Task: estimate the ML-HSE06 result for MnPtHfO6 [P42nm].
Answer: estimated band gap 2.15 eV

Q: What does ML-HSE06 give for BaSrB4O8 [R-3]?
A: The estimated band gap is 6.74 eV.

Q: What does ML-HSEsol give for Sr3(PO4)2 [C2/c]?
A: The estimated band gap is 7.04 eV.

Q: What does ML-HSE06 give for Ca3Nb4O12F2 [I212121]?
A: The estimated band gap is 4.55 eV.

Q: What does ML-HSE06 give for Rb3NdMo3O12 (rubidium neodymium molybdenum oxide) [C2/c] (remark: 4f levels left out)?
A: The estimated band gap is 5.37 eV.

Task: estimate the ML-HSE06 result for BiRbBr4 [R-3m].
Answer: estimated band gap 3.58 eV

Task: estimate the ML-HSEsol result for LuAg8Mg16Ga7Se32 [I-42m].
Answer: estimated band gap 2.50 eV

Q: What does ML-HSE06 give for FrKCl2 (francium potassium chloride) [R-3m]?
A: The estimated band gap is 5.92 eV.

Q: What does ML-HSE06 give for NaTlSe2 (sodium thallium selenide) [R-3m]?
A: The estimated band gap is 0.82 eV.

Task: estimate the ML-HSE06 result for La7GaSc8O16 (lanthanum gallium scandium oxide) [R-3m].
Answer: estimated band gap 0.00 eV

Task: estimate the ML-HSE06 result for AgHCl2 [R3m].
Answer: estimated band gap 4.09 eV

Task: estimate the ML-DD-r²SCANH with spin-orbit coupling result for In7AlP8 (indium aluminum phosphide) [F-43m].
Answer: estimated band gap 1.79 eV